Machine-learning estimates, not calculations

| compound | theory | remark | work of separation [J/m²] |
|---|---|---|---|
| Fm-3m PbSe(110) on P21/c SrNb2O6(010) | ML-estimated r2SCAN+rVV10 | - | 0.57 |
| Ni(111)–YSi(111) (CrB type) interface | ML-estimated r2SCAN+rVV10 | this method has passed no lab check, and failed one on pairs that react | 3.37 |